# Learned estimates of DFT results for possibly hypothetical materials (not first-principles results)

[ML-DFT-r2SCAN] amorphous Si49Sc42Y6Al3 oxide (remark: a learned potential made the glass): formation energy = -3.28 eV/atom
[ML-r2SCAN with HSE06 band edges] β-Ga2O3(-201) covered by Cr3Ge (remark: this method failed a lab check): electron barrier = 0.33 eV
[ML-DFT-r2SCAN] Al6H2O9 [P-4]: estimated band gap = 4.65 eV
[ML-r2SCAN+rVV10, from the Fermi surface] Ni2Sb3Te3Pd [P21/c]: mean plasma frequency = 3.47 eV